Output of a DFT surrogate for possibly hypothetical materials (not first-principles results).

Calculations on a native N interstitial in GaN (gallium(III) nitride) in F-43m, no. 216 with ML-HSE06 (remark: further charges may be stable) yield a (0/-1) level relative to the valence band maximum of 2.64 eV. Calculations on an As-on-Sb substitution in AlSb (aluminium antimonide) with ML-r2SCAN+rVV10 with HSE06 band edges (remark: further charges may be stable) yield a (0/-1) level relative to the valence band maximum of 1.70 eV.